| formula | symmetry | system | method | remark | result |
|---|---|---|---|---|---|
| Pa (110)/Ba<sub>3</sub>As<sub>14</sub> (010) junction | - | - | ML-r²SCAN+rVV10 | this method failed a lab check | separation work 2.41 J m-2 |
| Ag<sub>16</sub>Ge<sub>3</sub>Te<sub>16</sub>Se<sub>2</sub> | P-3m1 | - | ML-r²SCAN+rVV10 | - | estimated band gap 0.00 eV |
| LaMg (110)/Mg (10-10) junction | - | - | ML-r²SCAN+rVV10 | this method failed a lab check | separation work 1.56 J m-2 |
| Ag<sub>2</sub>Sc<sub>2</sub>HfS<sub>6</sub>(10-11) surface | P-31m | from the bulk band edges | ML-r²SCAN+rVV10 | - | ionization potential 5.86 eV |
| amorphous Ge–Si–Se (6 at.% Ge, 7 at.% Si and 87 at.% Se) | - | - | ML-r²SCAN+D3 | a learned potential made the glass | formation energy E<sub>f</sub> -0.06 eV per atom |
| Sr<sub>2</sub>InGa<sub>3</sub>Si<sub>4</sub>(120) surface | Aea2 | - | ML-RPBE | - | sulfur adsorption energy calculated with the RPBE functional -1.35 eV |
| CeYTa2IBrO7 | #12 | - | ML-r²SCAN+U | - | formation energy from the elements -3.15 eV per atom |
| CaRh | Pm-3m | Rh and Ca on each other's sites, charge: 0 | ML-DFT (r2SCAN) | - | site-exchange energy for two neighboring atoms 2.82 eV |